Surrogate-model predictions

P6_3/mmc Ta2AlC(0001)/Fm-3m PtSn2(111) interface by surrogate r²SCAN+rVV10 → work of separation 2.73 J/m²
Fd-3m TiW(110) [bcc (110)]/P6_3/mmc Tl(10-11) interface by surrogate r²SCAN+rVV10 → work of separation 1.96 J/m²
Pm-3m YPt3(110)/P6_3/mmc Co(10-11) interface by surrogate r²SCAN+rVV10 → work of separation 3.81 J/m²
Ibam Ba2ZnAs2(110)/P4_2/mnm TiO2(110) interface by surrogate r²SCAN+rVV10 → work of separation 0.74 J/m²
I4/mmm Sr2TiO4(001)/Cmcm BaZnOS(010) interface by surrogate r²SCAN+rVV10 → work of separation 0.39 J/m²
I4/mcm CuAl2(110)/P6_3/mmc AuSn(10-10) interface by surrogate r²SCAN+rVV10 → work of separation 1.67 J/m²
Fd-3m YPt2(110)/Cmc2_1 ZrGeTe4(010) interface by surrogate r²SCAN+rVV10 (remark: this method failed a lab check: work of separation) → work of separation 1.28 J/m²
Im-3m Na(110)/F-43m InSb(110) interface by surrogate r²SCAN+rVV10 (remark: this method failed a lab check: work of separation) → work of separation 1.05 J/m²
Pm-3m FeRh(100) on P21/m ZrTe3(001) by surrogate r²SCAN+rVV10 → work of separation 1.73 J/m²
R-3c InBO3(10-14)/P2_1 HfZrO4(001) [ferroelectric hafnia (100)] interface by surrogate r²SCAN+rVV10 → work of separation 1.38 J/m²
Fm-3m Cu(110)/R-3m PdCoO2(0001) interface by surrogate r²SCAN+rVV10 → work of separation 4.22 J/m²
P4_2/mnm TiO2(100)/Fd-3m Ge(100) interface by surrogate r²SCAN+rVV10 → work of separation 0.8 J/m²
Fddd TiGe2(111)/P4/nmm Ba2OTe(001) interface by surrogate r²SCAN+rVV10 (remark: this method failed a lab check: work of separation) → work of separation 0.52 J/m²
P42/mnm MgH2(100) on Cmcm BaZnOS(110) by surrogate r²SCAN+rVV10 → work of separation 1.39 J/m²
Cmmm Nb5B6(010)/P6_3mc GaN(10-10) interface by surrogate r²SCAN+rVV10 (remark: this method failed a lab check: work of separation) → work of separation 3.01 J/m²
I4/mmm TiH2(112)/F-43m SiGe(110) interface by surrogate r²SCAN+rVV10 (remark: this method failed a lab check: work of separation) → work of separation 1.93 J/m²
F-43m NiMnSb(111)/P6_3/mmc GaS(0001) interface by surrogate r²SCAN+rVV10 (remark: this method failed a lab check: work of separation) → work of separation 0.79 J/m²
P4_2/mnm TaO2(110)/P6_3/mmc Li3As(0001) interface by surrogate r²SCAN+rVV10 (remark: this method failed a lab check: work of separation) → work of separation 0.98 J/m²
Fm-3m YB12(100)/Pnma NiGe(001) interface by surrogate r²SCAN+rVV10 → work of separation 2.54 J/m²
P-31m CaSb2O6(10-12) on I-42m Cu2ZnGeS4(001) by surrogate r²SCAN+rVV10 → work of separation 1 J/m²
C2/c ZnSiO3(100) on R-3c LaAlO3(0001) by surrogate r²SCAN+rVV10 → work of separation 1.7 J/m²
I4/mmm In(110)/P-3m1 Sc2C(0001) interface by surrogate r²SCAN+rVV10 → work of separation 2.34 J/m²
P6/mmm ThNi2(0001)/Fm-3m Cs2ZrCl6(111) interface by surrogate r²SCAN+rVV10 (remark: this method failed a lab check: work of separation) → work of separation 0.49 J/m²
P6_3/mmc Ho(10-10)/Ibam Ba2ZnAs2(010) interface by surrogate r²SCAN+rVV10 (remark: this method failed a lab check: work of separation) → work of separation 1.14 J/m²
TiN(001)/Re-terminated rhenium diboride-type ReB2(0001) stack by surrogate r²SCAN+rVV10 (remark: this method has passed no lab check, and failed one on pairs that react) → work of separation 2.96 J/m²
Pm-3n V3Sb(100) on Pm-3n V3Ge(111) by surrogate r²SCAN+rVV10 → work of separation 4.55 J/m²
Pm-3m TmTl(110)/Cmcm CaAg(001) interface by surrogate r²SCAN+rVV10 → work of separation 1.56 J/m²
P6/mmm ZrB2(10-11)/Pa-3 PdSb2(111) interface by surrogate r²SCAN+rVV10 → work of separation 2.59 J/m²
Fm-3m SrS(100)/R-3m KPrO2(10-14) interface by surrogate r²SCAN+rVV10 → work of separation 0.38 J/m²
P6_3/mmc Ti(0001)/P6/mmm BaAg5(10-10) interface by surrogate r²SCAN+rVV10 → work of separation 2.79 J/m²
P4_132 Ta3Al2C(110)/P2_1/m MoTe2(001) interface by surrogate r²SCAN+rVV10 → work of separation 1.22 J/m²
Fm-3m NaH(100)/Fd-3m Lu2Ti2O7(100) interface by surrogate r²SCAN+rVV10 → work of separation 0.92 J/m²